| Formula | Space group | System | Functional | Remark | Result |
|---|---|---|---|---|---|
| Cu2ZnB2O6 | P21/c | - | ML-r2SCAN | - | valence-band hole effective mass 6.0 m_0 |
| KRbCr2Ge2Cl12 | Cm | - | ML-r2SCAN+U+rVV10 | - | estimated band gap 1.34 eV |
| Ba2TiSnO6 | P-1 | interstitial Sn, in the growth that favours it most | ML-r2SCAN with HSE06 band edges | further charges may be stable | formation energy for EF in the middle of the band gap 5.01 eV |
| TiP/Ge(111) Schottky junction | - | - | ML-r2SCAN | - | interfacial energy per unit area (γ_int) 1.30 J/m^2 |
| monoclinic GaYSi2C2N2(010) slab | Pm | - | ML-r2SCAN | - | specific surface energy 1.90 J/m^2 |
| CdS2Cl (2L) | - | - | ML-r2SCAN+rVV10 | this method failed a lab check | interfacial work of separation 0.289 J/m^2 |
| orthorhombic Y5Hf8Au2S22 | Pmmn | - | ML-r2SCAN | - | rigidity modulus 32.1 GPa |
| monoclinic C10H8Hg2N6S4 | C2/c | - | ML-r2SCAN+rVV10 | - | electron effective mass m* 2.70 m_0 |
| amorphous Zr89Sc11 oxide | - | - | ML-r2SCAN+rVV10 | a learned potential made the glass | E 141 GPa |
| Sr3B2S6 | C2/c | Si on B's site | ML-HSE06 | further charges may be stable | (0/-1) charge transition level above the VBM 2.22 eV |
| Al2Fe3Si6Ge | P42/mnm | (001) surface | ML-r2SCAN | - | E_vac − EF 4.63 eV |
| Pnma BaCO3(101) on R-3m NaLuS2(10-14), fit 2 | - | - | ML-r2SCAN+rVV10 with HSE06 band edges | - | valence-band offset (BaCO3 minus NaLuS2) -2.20 eV |
| monoclinic Ga2Zr2GeO6(BO3)2(100) slab | C2 | - | ML-r2SCAN | - | ionization energy 7.68 eV |
| Cu2FeSiSe4 | Pmn21 | Si on Cu's site | ML-r2SCAN+rVV10 with HSE06 band edges | further charges may be stable | (+1/0) charge transition level above the VBM 1.23 eV |
| H-doped Cu at 500 K | - | - | ML-r2SCAN | - | grain boundary segregation free energy -0.22 eV |
| monolayer TiS3 on Nb2CS2 | - | - | ML-r2SCAN+rVV10 | - | work per unit area to rigidly separate the interface 0.31 J/m^2 |
| TaPd4N4 | I4/mmm | - | ML-r2SCAN | - | bare plasma frequency ωpl 4.05 eV |
| cubic MgCo7Se8 | F-43m | Ti_Mg, in the growth that favours it most | ML-r2SCAN with HSE06 band edges | further charges may be stable | formation energy for EF in the middle of the band gap 0.55 eV |
| tetragonal BaMg2Bi2 | I4/mmm | Ca_Ba | ML-HSE06 | further charges may be stable | (0/-1) charge transition level above the VBM 0.92 eV |
| glassy SnInSiZnOx (Sn:In:Si:Zn = 72:11:9:8) | - | - | ML-r2SCAN | a learned potential made the glass | total dielectric constant (electronic + ionic) 13.9 |
| Ca3Sn2Sb3 | C2/m | - | ML-r2SCAN+rVV10 | - | bare plasma frequency ωpl 2.97 eV |
| orthorhombic Zn2SnO4(010) [spinel (110)] on cubic CoGa(110) | - | - | ML-r2SCAN+rVV10 | this method failed a lab check | separation work 2.03 J/m^2 |
| rhombohedral Co12Si9B4 | R3 | - | ML-r2SCAN | - | rigidity modulus 123 GPa |
| tetragonal Ni5PdSb2(116) slab | I-4m2 | - | ML-RPBE | - | RPBE adsorption energy of CH3 0.82 eV |
| PbHf0.25Sn0.75O3–YScO3 heterointerface, coherently strained to (001)-oriented K0.5Na0.5NbO3 | - | - | an ML model of a dielectric-dependent hybrid + spin-orbit coupling | this method failed a lab check | conduction-band offset (YScO3 minus PbHf0.25Sn0.75O3) 2.95 eV |
| PrIn2Sn | Pmmm | - | ML-r2SCAN | 4f levels left out | estimated band gap 0.00 eV |
| glassy Si-Ba-Al-O-N (cation ratio Si:Ba:Al = 77:13:10, N/(N+O) = 0.16) | - | - | ML-r2SCAN | a learned potential made the glass | total dielectric constant (electronic + ionic) 6.57 |
| orthorhombic Cs2Ta2CrWO12 | Pca21 | Sr_Cs | ML-HSE06 | further charges may be stable | (+1/0) charge transition level above the VBM 2.73 eV |
| rhombohedral Sr2LuMgIrO6 | R-3c | - | ML-r2SCAN | - | ε∞ 4.53 |
| monoclinic Na2Al2In3Sn4Sb8As3 | P21 | - | ML-r2SCAN | - | ε∞ 12.8 |
| tetragonal CaGeN2(001) on HfO2(110) (Pca21) | - | - | ML-r2SCAN+rVV10 with HSE06 band edges | - | valence-band offset (CaGeN2 minus HfO2) 2.00 eV |
| monoclinic LaAs2 | P21/c | S_As | ML-r2SCAN+rVV10 with HSE06 band edges | further charges may be stable | (0/-1) charge transition level above the VBM 0.17 eV |